# Learned estimates of DFT results for real and hypothetical materials

When a neutral H vacancy (VH) in C16H20N2OS (P-1, #2) (H-rich) is calculated with ML-r2SCAN, the formation energy is 1.71 eV.
We ran ML-r2SCAN on a neutral O vacancy (VO) in Cs4Zr5O12 (P-3m1, #164) (O-rich) and found that its formation energy is 6.34 eV.
When a neutral Ni vacancy (VNi) in nickel monoarsenide (NiAs) (Pnma, #62) (Ni-rich) is calculated with ML-r2SCAN, the formation energy is 0.79 eV.
We ran ML-r2SCAN on a neutral C vacancy in GaV3C2 (P63/mmc) (C-rich) and found that its formation energy is 1.13 eV.
We ran ML-r2SCAN on a neutral O vacancy (VO) in LiAlSn2(BO3)4 (R-3, #148) (O-rich) and found that its formation energy is 5.16 eV.
We ran ML-r2SCAN on a neutral Cu vacancy (VCu) in RhCu9Ga8 (R-3m, #166) (Cu-rich) and found that its formation energy is -0.05 eV.
We ran ML-r2SCAN on a neutral Fe vacancy in Fe3Ni2Ir4 (C2/m) (Fe-rich) and found that its formation energy is 1.92 eV.
When a neutral Ti vacancy (VTi) in Ti4NiRh (P4/mmm, #123) (Ti-rich) is calculated with ML-r2SCAN, the formation energy is 2.50 eV.
We ran ML-r2SCAN on a neutral Mn vacancy (VMn) in SmMn6Ge6 (P6/mmm, #191) (Mn-rich) and found that its formation energy is 1.48 eV.
When a neutral Ru vacancy in NiRu2Te6 (P-3) (Ru-rich) is calculated with ML-r2SCAN, the formation energy is 1.00 eV.
We ran ML-r2SCAN on a neutral Zr vacancy (VZr) in Mg2Zr10CoSb (R-3m, #166) (Zr-rich) and found that its formation energy is 1.62 eV.
We ran ML-r2SCAN on a neutral O vacancy in KRaTi4V8O24 (C2/m) (O-rich) and found that its formation energy is 4.35 eV.
When a neutral F vacancy (VF) in FrAmF6 (P21/c, #14) (F-rich) is calculated with ML-r2SCAN, the formation energy is 2.36 eV.
We ran ML-r2SCAN+rVV10 on a neutral Au vacancy (VAu) in Rb14Ag3AuBr16 (P-1, #2) (Au-rich) and found that its formation energy is 0.65 eV.
We ran ML-r2SCAN on a neutral Hf vacancy (VHf) in PrHfSbO6 (P312, #149) (Hf-rich) and found that its formation energy is 16.49 eV.
When a neutral Zr vacancy (VZr) in Zr19Si20 (P-1, #2) (Zr-rich) is calculated with ML-r2SCAN, the formation energy is 3.14 eV.